Calculated results with some random noise added

When the nearest-neighbour configuration of the Ca-on-Al substitution and N on the O sublattice in α-Al2O3 is calculated with approximate HSE06, the transition level for 0/-1 relative to the VBM is 2.56 eV.
We ran approximate HSE06 on a complex of calcium in place of one yttrium atom and germanium in place of one yttrium atom in cubic Y2O3 and found that its energy lowering upon pairing, Ca_Y(-1) + Ge_Y(+1) → Ca_Y–Ge_Y(0) is 0.15 eV.
When C on N's site next to Mg on Ga's site in wurtzite GaN is calculated with approximate HSE06, the binding energy evaluated at the conduction band's bottom is -1.07 eV.
We ran approximate HSE06 on the Si_Hf substitutional defect in the first coordination shell of La on the Zr sublattice in HfZrO4 [Pc] (an ordered alloy) (remark: the host may rearrange around La_Zr–Si_Hf(+2); the host may rearrange around La_Zr(+1)) and found that its binding energy of the +2 complex is 1.21 eV.
We ran approximate HSE06 on an extra, interstitial Ni atom beside Bi on the Si site in Si-I and found that its binding energy with pair and constituents neutral is -0.74 eV.
When the +1 state of the P interstitial in WSe2 [P63/mmc] (bulk 2H) is calculated with approximate r2SCAN (remark: r2SCAN's barrier changed by +0.12 eV from the smaller supercell to the larger, so it may not be converged in the cell's size; At the lowest form or the saddle a carrier is only weakly bound, and spreads over much of the supercell), the hopping barrier for long-range diffusion (within the (0 0 1) plane) is 2.2 eV.
We ran approximate HSE06 on interstitial N in wurtzite AlN [P63mc] and found that its thermodynamic charge transition level (+2/+1) from the valence band is 0.18 eV.
When the +1 state of Cr(i) in zinc-blende GaAs (unpaired electrons: 5) is calculated with approximate HSE06, the migration energy (in all three dimensions) is 0.02 eV.